These calculated values have been blurred a little, so none is exact

With approximate HSE06, we obtain for a single S atom replacing O directly beside a single Ca atom replacing Hf in monoclinic HfO2 (P21/c) an energy gain upon Ca_Hf(-2) + S_O(0) → Ca_Hf–S_O(-2) of 0.7 eV.
With approximate HSE06, we obtain for the nearest-neighbour configuration of interstitial O and a single S atom replacing O in α-quartz SiO2 (P3221) a binding energy (attraction positive) for S_O(+1) + O_i(0) → S_O–O_i(+1) of 3.44 eV.
With approximate HSE06, we obtain for Al at a Hf site paired with Y in place of one Hf atom in HfZrO4 (Pc) (an ordered alloy) (remark: the host may rearrange around Al_Hf–Y_Hf(0)) a neutral-state association energy of 1.11 eV.